# Output of a DFT surrogate for materials that may not exist

Within ML-r2SCAN, ordered Zn2Zr0.5Ti0.5O4 [C2/m] is found to have a high-frequency dielectric constant ε_∞ (r2SCAN) of 4.59.
Within ML-r2SCAN, AuAs2 [C2/c] is found to have a shear modulus μ of 23.8 GPa.
Within ML-HSE06, Na2HgCd2Te4 [R-3m] is found to have a predicted band gap of 1.10 eV.
Within ML-r2SCAN, the CaIr2As2(101) surface [I4/mmm] is found to have a work function Φ of 4.29 eV.
the Mg3P2O8(010) surface [C2/c] (from the bulk band edges) was studied in ML-HSE06, where its ionization potential (IP) equals 7.82 eV.
Within ML-r2SCAN+rVV10, amorphous hafnium potassium oxynitride (Hf0.62K0.38O0.572N0.572) (remark: a learned potential made the glass) is found to have an elastic modulus of 83 GPa.
Within ML-r2SCAN with HSE06 band edges, a RhSb/c-BN(001) stack (remark: this method failed a lab check) is found to have an n-SBH of 3.45 eV.
Within ML-r2SCAN+rVV10, LiMgSi2B3RuO12 [Pm] is found to have a formation energy from the elements of -2.53 eV per atom.
Within ML-r2SCAN, amorphous Sn0.38Al0.36Ga0.26O1.69 (remark: a learned potential made the glass) is found to have a static relative permittivity of 11.9.
amorphous Si0.8Be0.2O1.8 on InSb was studied in ML-r2SCAN with hybrid band edges (remark: a learned potential made the glass; this method failed a lab check), where its electron tunneling barrier equals 4.91 eV.
double-layer AgS was studied in ML-r2SCAN+rVV10 (remark: this method failed a lab check), where its reversible work of separation per unit interface area equals 0.379 J m⁻².
Within ML-r2SCAN+rVV10, CdAl2GeN4 [Pmn2_1] (temperature: 300) is found to have an average lattice thermal conductivity κ_L at room temperature without isotope scattering (Boltzmann transport equation, r2SCAN) of 49 W/(m·K).
Within ML-r2SCAN+rVV10, the Mg(10-10)/AuSn4(010) interface (remark: this method failed a lab check) is found to have a work of separation (WoS) of 1.32 J m⁻².
ScAuGe [Fmmm] was studied in ML-r2SCAN, where its resistivity ρ at 300 K equals 63 μΩ-cm.
Within ML-HSE06+SOC, In0.1875Al0.5625Ga0.25As0.875P0.125/Al0.75Ga0.25As0.5625P0.4375, coherently strained to (110)-oriented Sn (remark: this method failed a lab check) is found to have a conduction-band offset (second layer minus the first layer) of -0.03 eV.
Within ML-r2SCAN+rVV10, CsLiHf2Se4S2 [P21/m] (remark: without LO-TO splitting) is found to have a maximum zone-center phonon frequency (no LO-TO splitting) of 433 1/cm.